Surrogate-model predictions

Crystal & Space group & Case & Method & Remark & Result \\
\hline
fcc Rh & - & vacancy-mediated Au_Rh (V_Rh partner) & surrogate r2SCAN & - & migration barrier 1.79 eV \\
HfZrO4 & Pc & Ga_Zr substitution beside substitutional arsenic on the oxygen sublattice, an ordered alloy & ML-estimated HSE06 & - & E_B (neutral) 2.99 eV \\
GeO2 & P3121 & interstitial Fe atom in the 0 charge state, α-quartz & estimated HSE06 & - & migration barrier 0.35 eV \\
4H-SiC & - & first-neighbour pair formed by the O interstitial and one Sn atom in place of a host Si atom & surrogate HSE06 & - & neutral binding energy -0.11 eV \\
rock-salt MgO & - & Ga_O substitution next to Lu on the Mg site & estimated HSE06 & - & binding energy associated with Ga_O(-1) + Lu_Mg(+1) → Ga_O–Lu_Mg(0) 0.87 eV \\
diamond-cubic Ge & - & Te replacing a Ge atom beside P substituting for Ge & ML-HSE06 & - & charge-conserving binding energy for P_Ge(+1) + Te_Ge(+2) + e⁻ → P_Ge–Te_Ge(+2) -0.26 eV \\
β-Ga$_{2}$O$_{3}$ & - & diffusion of interstitial vanadium, charge state +4 & ML-estimated r²SCAN & - & migration barrier 1.02 eV \\
wurtzite GaN & - & Hf replacing a Ga atom paired with a Ga atom at an interstitial site & ML-estimated HSE06 & shallow levels aren't counted & ε(+2/0) referenced to the valence band edge 2.83 eV \\
zinc-blende GaP & F-43m & Si_Ga substitutional defect adjacent to the Sc_Ga substitutional defect & ML-HSE06 & - & pair binding energy (Sc_Ga(0) + Si_Ga(+1) → Sc_Ga–Si_Ga(+1)) 0.05 eV \\
LaAlO3 & R-3c & +2 state of Zr(i), rhombohedral & ML-estimated r2SCAN & - & activation energy for migration 1.69 eV \\
diamond cubic Si & - & Te_Si-Mn_i complex & estimated HSE06 & - & energy released by the reaction Te_Si(0) + Mn_i(0) → Te_Si–Mn_i(0) 0.8 eV \\
rutile SnO2 & - & Mn at an interstitial site as a nearest neighbour of Ba on the Sn sublattice & ML-HSE06 & shallow levels aren't counted & thermodynamic +2/+1 level above the valence band 1.22 eV \\